Learned estimates of DFT results for possibly hypothetical materials

ML-r2SCAN+rVV10 run on film of Ba3Nb2O8(0001) [R-3m] on MnTe(0001) [P6_3/mmc] (remark: this method failed a lab check) finished: work of separation (WoS) = 0.22 J m-2
ML-r2SCAN run on a-Mo58Ga42 (remark: a learned potential made the glass) finished: ΔEf = 0.10 eV/atom